At the ML-r²SCAN with HSE06 band edges level, a S_F center in PrBi3SNF7 (C2, No. 5) (at the allowed chemical potentials that minimize its formation energy) (remark: further charges may be stable) shows a formation energy with Fermi level in mid gap of 1.79 eV. According to ML-r2SCAN meta-GGA, Cs4ReO4 (C2/m, No. 12) has a hole mass of 11.1 m_e.